Approximate values: calculated results with some random noise added.

For N-vacancy-assisted migration of N-site As in boron nitride (P63/mmc, No. 194, hexagonal, q = +1), we find the approximate r2SCAN meta-GGA migration energy in the (0 0 1) plane to be 5.27 eV.
The energy barrier for three-dimensional migration for As-vacancy-assisted migration of As-site Se in aluminum arsenide (F-43m, No. 216, zinc-blende, q = -2), according to approximate r2SCAN meta-GGA, is 3.36 eV.
For reference, the approximate r2SCAN meta-GGA energy barrier for three-dimensional migration for Br_i migration in YAG (Ia-3d, No. 230, garnet, q = -1) (remark: In r2SCAN a form with the displaced host atom further from the guest, or the host further rearranged, lies up to 0.9 eV below the lowest compact form) is about 0.88 eV.
Note that the approximate r2SCAN meta-GGA energy barrier for three-dimensional migration for Al migration by the interstitial mechanism in Y2O3 (Ia-3, bixbyite, charge +3) is 1.51 eV.
System: O-vacancy-assisted migration of O-site C in beryllium oxide (P63mc, No. 186, wurtzite, q = 0); functional: approximate r2SCAN meta-GGA; migration energy in the (0 0 1) plane: 3.01 eV.
